These calculated values have been blurred a little, so none is exact

Q: What does approximate DFT-HSE06 give for the Fe_Ga–Be_Ga center in β-Ga₂O₃?
A: The transition level above valence band (-1/-2) is 3.73 eV.